These notes report only estimates from a machine-learned model of what the named methods would give, not calculations or measurements. Some random noise has been added.

For the nearest-neighbour configuration of a single Co interstitial and Re substituting for Ga in GaN (P63mc), we find the estimated HSE06 complex binding energy (sum of the two neutral formation energies minus that of the neutral pair) to be 1.5 eV.
At the estimated HSE06 level, the defect binding energy (pair and separate parts all uncharged, positive means bound) for the Mo_i defect and a single Br atom replacing S on neighbouring sites in WS2 (P63/mmc) is about 0.26 eV.
We report the estimated HSE06 complex binding energy (sum of the two neutral formation energies minus that of the neutral pair) for an extra Fe atom between lattice sites next to the Mg_Ga substitutional defect in zinc-blende GaP as 1.84 eV.
For a system consisting of Bi(0001) on wurtzite-type ZnO(10-10) with an amount of F equivalent to 0.86 ML where the two meet (remark: not checked against measurements), the estimated r2SCAN separation energy per unit area (after relaxation, impurity kept on the side that minimizes the energy) is 0.70 J/m2.
With exchange and correlation described by estimated HSE06, the neutral complex binding energy for substitutional Sr and substitutional Be on the C site side by side in C is 4.8 eV.
Estimated r2SCAN+rVV10 puts the relaxed separation work for the AgMg(110)/ilmenite-type ZnTiO3(0001) stack with S impurities at 9.0e14 cm⁻² between the layers (remark: this method failed a lab check: a work of adhesion's change between two substrates) at 1.5 J/m².
Using estimated r2SCAN, we find that the segregation energy (best interface site versus semiconductor bulk, negative values favour pile-up) for a single C atom replacing Si at the plane of contact between amorphous Sc0.6La0.4O1.5 and Si(001) (remark: an idealized interface; a learned potential made the glass) is -0.37 eV.
The estimated HSE06 number for the defect-pair binding energy of interstitial W adjacent to the Cd_Si substitutional defect in Si (remark: all defects neutral) is 2.1 eV.
For an interstitial O atom at the Ge(110) face beneath a layer of ScNi2 (relaxed from COD 1522484) (remark: an idealized interface), the estimated r2SCAN energy of segregation (dopant at the optimal interface site minus dopant in the semiconductor) is -1.8 eV.
